crystal & space group & method & result \\
\hline
Ca₃Mn₂ & C2/m & ML-r²SCAN & D(EF) 0.71 per eV per atom \\
Mg₃GaAl₂ & Pmmn & ML-r²SCAN & universal anisotropic index 0.191 \\